{"compound": "junction between β-Al1.25In0.25Ga0.5O3 and β-Ga1.75Al0.25O3 on β-Al0.25In0.25Ga1.5O3(−201)", "method": "an ML model of a dielectric-dependent hybrid with spin–orbit coupling", "remark": "this method failed a lab check", "CBO (β-Al0.25Ga1.75O3 relative to β-Al1.25In0.25Ga0.5O3) [eV]": -0.62}
{"compound": "TeSe3O9", "space_group": "Cc", "method": "ML-r2SCAN", "ε(0)": 12.6}
{"compound": "Nb0.76Si0.17La0.07O1.54N0.54 glass", "method": "ML-r²SCAN+rVV10", "remark": "a learned potential made the glass", "Young's modulus [GPa]": 100}
{"compound": "barium carbonate(001) surface", "space_group": "P2_1/c", "system": "from the bulk band edges", "method": "ML-HSE06", "ionization potential (IP) [eV]": 6.07}